ML estimates (not first-principles results).

Mg12MnCoCu2Se16 (space group P4/mmm); ML-r²SCAN+U; plasma frequency 1.43 eV